Predictions of a model fitted to DFT.

At the ML-r2SCAN+rVV10 level, amorphous W30N36H16C18 at 2.728 g/cm³ (remark: a learned potential made the glass) shows a formation energy of -0.09 eV/atom. According to ML-r2SCAN+rVV10, amorphous Ta44La38Hf18 oxide (remark: a learned potential made the glass) has a formation energy of -3.48 eV/atom. According to ML-r2SCAN+rVV10, indium germanium zirconium oxide glass (In0.69Ge0.24Zr0.07O1.655) (remark: a learned potential made the glass) has a formation energy of -1.92 eV/atom. According to ML-r2SCAN+rVV10, amorphous Co87B13 oxide (remark: a learned potential made the glass) has a formation energy of -1.66 eV/atom. At the ML-r²SCAN level, amorphous W43Al44Sn13 (remark: a learned potential made the glass) shows a formation energy of 0.23 eV/atom. According to ML-r2SCAN+rVV10, IGTO glass (Ga:In:Sn = 50:31:19) (remark: a learned potential made the glass) has a formation energy of -1.88 eV/atom. At the ML-r²SCAN level, W-Ni glass (36 at.% Ni, balance W) (remark: a learned potential made the glass) shows a formation energy of 0.28 eV/atom. At the ML-r2SCAN+rVV10 level, tantalum yttrium phosphorus oxide glass (Ta0.58Y0.3P0.12O2.2) (remark: a learned potential made the glass) shows a formation energy of -3.22 eV/atom. According to ML-r²SCAN, amorphous Te57La31Ta12 (remark: a learned potential made the glass) has a formation energy of -1.04 eV/atom. According to ML-r2SCAN+rVV10, magnesium indium germanium oxide glass (Mg0.66In0.19Ge0.15O1.245) (remark: a learned potential made the glass) has a formation energy of -2.43 eV/atom. At the ML-r²SCAN level, Co-Fe-P glass (23 at.% Fe and 21 at.% P, balance Co) (remark: a learned potential made the glass) shows a formation energy of -0.14 eV/atom. According to ML-r²SCAN, amorphous Si76Cu10Nb14 (remark: a learned potential made the glass) has a formation energy of 0.19 eV/atom.